ML-DD-RSH-CAM predicts that O on As's site in As2Te3 (C2/m) (remark: further charges may be stable) has a (+1/0) thermodynamic transition level below the conduction band edge of 0.4 eV. ML-DFT-r2SCAN predicts that Sc6CoRu5 (Immm) has a reflectance at a wavelength of 450 nm of 41 %. ML-DFT-r2SCAN predicts that HoLiSe2 (R-3m, no. 166) has a total infrared absorption intensity of 1499 km/mol. ML-DFT-r2SCAN gives BaCa3Ga4BiRh4 (P3m1) a C_abs/V of a small sphere in water (400–700 nm) of 22 μm²/μm³.